# A fitted model's guesses for real and hypothetical materials (not calculations)

Within ML-hybrid DFT (HSE06), C$_{10}$H$_{16}$N$_4$O$_5$ [C2/c] is found to have an estimated band gap of 4.86 eV.
Within ML-hybrid DFT (HSE06), SrSc$_2$Al$_2$GeO$_9$ [I4/mmm] is found to have an estimated band gap of 5.17 eV.
Within ML-hybrid DFT (HSE06), Al$_5$Cu$_3$S$_2$Br$_{12}$Cl$_2$ [P$\bar{1}$] is found to have an estimated band gap of 3.83 eV.
Within ML-GW (G0W0 from r2SCAN), K$_2$Ga$_4$Ge$_2$O$_{11}$ [C2/m] is found to have an estimated band gap of 5.78 eV.
HfVRhAl [F-43m] was studied in ML-hybrid DFT (HSE06), where its estimated band gap equals 0.81 eV.
Within ML-hybrid DFT (HSE06), Rb$_4$PaPt$_3$S$_8$ [R$\bar{3}$m] is found to have an estimated band gap of 0.51 eV.
Within ML-hybrid DFT (HSE06), Y2ReS5 [I4/m, No. 87] is found to have an estimated band gap of 1.12 eV.
GeOF2 [Immm] was studied in ML-hybrid DFT (HSE06), where its estimated band gap equals 4.81 eV.